Machine-learning estimates, not calculations

With ML-estimated r²SCAN+rVV10, we obtain for RbSmO2(0001) on rhombohedral Al2O3(0001) a work per unit area to separate the interface into two free surfaces of 0.8 J/m2.
Calculations on YbPd(110) on Nb2GaC(0001) with ML-estimated r²SCAN+rVV10 yield a work per unit area to separate the interface into two free surfaces of 3.1 J/m2.
With ML-estimated r²SCAN+rVV10, we obtain for Pnnm FeAs2(001) on R-3m B6P(01-12) a work per unit area to separate the interface into two free surfaces of 3.3 J/m2.
Calculations on V6Si5(110) on hexagonal BN(0001) with ML-estimated r²SCAN+rVV10 (remark: this method failed a lab check: work of separation) yield a work per unit area to separate the interface into two free surfaces of 0.3 J/m2.
With ML-estimated r²SCAN+rVV10, we obtain for AlB2(10-11) on TiTc(100) a work per unit area to separate the interface into two free surfaces of 4.8 J/m2.
With ML-estimated r²SCAN+rVV10, we obtain for NbAs2(10-1) on Tl2O(0001) (remark: this method failed a lab check: work of separation) a work per unit area to separate the interface into two free surfaces of 0.6 J/m2.
Calculations on ZrW2(110) on Na(110) with ML-estimated r²SCAN+rVV10 yield a work per unit area to separate the interface into two free surfaces of 1.5 J/m2.
With ML-estimated r²SCAN+rVV10, we obtain for trigonal La2O3(01-11) on NaN3(01-12) a work per unit area to separate the interface into two free surfaces of 0.6 J/m2.
Calculations on TiO(001) on CoSi2(110) with ML-estimated r²SCAN+rVV10 yield a work per unit area to separate the interface into two free surfaces of 2.5 J/m2.
With ML-estimated r²SCAN+rVV10, we obtain for Fm-3m Co2MnGe(110) on Cmmm BiTi8O7(010) a work per unit area to separate the interface into two free surfaces of 2.5 J/m2.
With ML-estimated r²SCAN+rVV10, we obtain for VH2(111) on TiO2(101) (I41/amd) (remark: this method failed a lab check: work of separation) a work per unit area to separate the interface into two free surfaces of 0.9 J/m2.
With ML-estimated r²SCAN+rVV10, we obtain for Hf3Si2(100) on Y2C3(110) a work per unit area to separate the interface into two free surfaces of 3.5 J/m2.
With ML-estimated r²SCAN+rVV10, we obtain for IrO2(100) on Ta(100) a work per unit area to separate the interface into two free surfaces of 5.5 J/m2.
With ML-estimated r²SCAN+rVV10, we obtain for Sc2C(10-10) on Ti3Ge(101) a work per unit area to separate the interface into two free surfaces of 2.9 J/m2.
With ML-estimated r²SCAN+rVV10, we obtain for I-42m Cu2CdSnS4(001) on P212121 GeF2(100) a work per unit area to separate the interface into two free surfaces of 0.3 J/m2.
With ML-estimated r²SCAN+rVV10, we obtain for P213 RhSi(110) on F-43m InP(110) (remark: this method failed a lab check: work of separation) a work per unit area to separate the interface into two free surfaces of 1.4 J/m2.
With ML-estimated r²SCAN+rVV10, we obtain for WN(10-12) on Zr2InN(0001) a work per unit area to separate the interface into two free surfaces of 4.5 J/m2.
Calculations on IrO2(101) on TiB(001) with ML-estimated r²SCAN+rVV10 yield a work per unit area to separate the interface into two free surfaces of 4.9 J/m2.
With ML-estimated r²SCAN+rVV10, we obtain for HfMo2(111) on TiAl3(001) a work per unit area to separate the interface into two free surfaces of 4.7 J/m2.
Calculations on P63/mcm Hf5Al3N(10-10) on P63/mmc CaIn2P2(10-10) with ML-estimated r²SCAN+rVV10 (remark: this method failed a lab check: work of separation) yield a work per unit area to separate the interface into two free surfaces of 1.2 J/m2.
With ML-estimated r²SCAN+rVV10, we obtain for PtSi(101) on Sn(101) a work per unit area to separate the interface into two free surfaces of 1.9 J/m2.
Calculations on TiAl(110) on Bi2Al4O9(001) with ML-estimated r²SCAN+rVV10 (remark: this method failed a lab check: work of separation) yield a work per unit area to separate the interface into two free surfaces of 1.3 J/m2.
Calculations on P63/mmc Ti(0001) on Pnma Pd3B(001) with ML-estimated r²SCAN+rVV10 yield a work per unit area to separate the interface into two free surfaces of 4.5 J/m2.
With ML-estimated r²SCAN+rVV10, we obtain for the Ca(111)–NbN(110) interface (remark: this method has passed no lab check, and failed one on pairs that react) a reversible work per unit area to separate the interface into two free surfaces of 2.9 J/m2.
With ML-estimated r²SCAN+rVV10, we obtain for P4/mmm CoPt(001) on Im-3m Ir3Ge7(100) a work per unit area to separate the interface into two free surfaces of 3.6 J/m2.
Calculations on PdAs2(110) on LaPd3(110) with ML-estimated r²SCAN+rVV10 yield a work per unit area to separate the interface into two free surfaces of 2.7 J/m2.
With ML-estimated r²SCAN+rVV10, we obtain for Pm-3m TiRe(100) on Pa-3 PdSb2(100) a work per unit area to separate the interface into two free surfaces of 2.9 J/m2.
With ML-estimated r²SCAN+rVV10, we obtain for Pm-3m TmAu(110) on P4/mmm TiAl(110) a work per unit area to separate the interface into two free surfaces of 2.4 J/m2.
With ML-estimated r²SCAN+rVV10, we obtain for BaNbO3(100) on InP(110) (remark: this method failed a lab check: work of separation) a work per unit area to separate the interface into two free surfaces of 1 J/m2.
With ML-estimated r²SCAN+rVV10, we obtain for PdCoO2(0001) on AlPO4(10-10) (remark: this method failed a lab check: work of separation) a work per unit area to separate the interface into two free surfaces of 1.3 J/m2.
Calculations on CuAl(11-2) on InGaSb2(112) [zincblende (110)] with ML-estimated r²SCAN+rVV10 (remark: this method failed a lab check: work of separation) yield a work per unit area to separate the interface into two free surfaces of 1.3 J/m2.
Calculations on Fm-3m Ag(110) on Fm-3m Cs2SnCl6(100) with ML-estimated r²SCAN+rVV10 (remark: this method failed a lab check: work of separation) yield a work per unit area to separate the interface into two free surfaces of 0.3 J/m2.